Estimated by a model fitted to DFT

According to surrogate r2SCAN+rVV10, an YGe(001)/P(010) junction (remark: this method failed a lab check: work of separation) has an ideal work of separation (W_sep) of 1 J/m2. According to surrogate r2SCAN+rVV10, a NaI(110)/ZnGeP2(110) junction has an ideal work of separation (W_sep) of 0.33 J/m2. At the surrogate r2SCAN+rVV10 level, a Ta2C(01-11)/PdF4(100) junction (remark: this method failed a lab check: work of separation) shows an ideal work of separation (W_sep) of 5.85 J/m2. At the surrogate r2SCAN+rVV10 level, an In(001)/ZrB2(0001) junction shows an ideal work of separation (W_sep) of 2.89 J/m2. At the surrogate r2SCAN+rVV10 level, Pt(001) on MoB(110) (α-MoB structure) (remark: this method has passed no lab check, and failed one on pairs that react) shows a separation work of 4.54 J/m2. According to surrogate r2SCAN+rVV10, a Pd3S(001)/Ti5Si3(10-11) junction has an ideal work of separation (W_sep) of 4.28 J/m2. According to surrogate r2SCAN+rVV10, I41/a SrWO4(001) on Fm-3m Cs2ZrCl6(100) has an ideal work of separation (W_sep) of 0.24 J/m2. At the surrogate r2SCAN+rVV10 level, C2/m Nb6C5(11-1) on Pmmn CuTe(001) shows an ideal work of separation (W_sep) of 1.58 J/m2. According to surrogate r2SCAN+rVV10, Fm-3m SrSe(100) on R-3 Ba2BiSbO6(01-12) has an ideal work of separation (W_sep) of 0.72 J/m2. According to surrogate r2SCAN+rVV10, P63/mmc NbSe2(0001) on P-3m1 Ge2Sb2Te5(0001) (remark: this method failed a lab check: work of separation) has an ideal work of separation (W_sep) of 0.33 J/m2. At the surrogate r2SCAN+rVV10 level, a Ni3Se2(10-11)/Zr2Si(001) junction shows an ideal work of separation (W_sep) of 3.31 J/m2. According to surrogate r2SCAN+rVV10, a TaNi3(001)/HoAs(100) junction has an ideal work of separation (W_sep) of 2.47 J/m2. According to surrogate r2SCAN+rVV10, a TiTe2(0001)/NbAs(103) junction has an ideal work of separation (W_sep) of 0.55 J/m2. At the surrogate r2SCAN+rVV10 level, a TaB2(10-11)/As2Se3(010) junction (remark: this method failed a lab check: work of separation) shows an ideal work of separation (W_sep) of 0.5 J/m2. According to surrogate r2SCAN+rVV10, an Ag(100)/WSi2(001) junction has an ideal work of separation (W_sep) of 2.23 J/m2. According to surrogate r2SCAN+rVV10, a HfH2(112)/Ni3S2(10-11) junction has an ideal work of separation (W_sep) of 2.19 J/m2.